Read every value below as a machine-learned estimate of what the stated method would give, not as a calculation or measurement. Some random noise has been added.

Using ML-predicted r²SCAN+rVV10, we find that the relaxed interfacial work of separation for the Sb(0001)/Ta₂C(011̄1) interface after the addition of 0.62 ML of nitrogen (remark: this method has passed no lab check, and failed one on pairs that react) is 0.7 J/m².
Estimated bulk-to-interface segregation energy for substitutional germanium at the plane of contact between Ta₂Co and Si(001) (remark: an idealized interface) (ML-predicted r2SCAN): about 0.1 eV.
Q: What is the ML-predicted HSE06 binding energy E<sub>b</sub> for neutral defects (energy released on pairing) for titanium at a substitutional site paired with interstitial aluminum in C (Fd-3m)? A: 3.1 eV.
What does ML-predicted r²SCAN+rVV10 give for the relaxed work of separation (cost per unit area of detaching the film, with the impurity on the more favourable face) of the Rh(111)/rutile-structured TiO₂(101) interface after the addition of 3.0 atoms of chlorine per square nanometre (remark: this method failed a lab check: a work of adhesion's change between two substrates)? about 0.53 J/m².
What does ML-predicted r2SCAN give for the minimum segregation energy (interface minus semiconductor interior, at the most favourable site) of Sc on SiGe(001) with substitutional tin at the interface (remark: an idealized interface)? -0.1 eV.
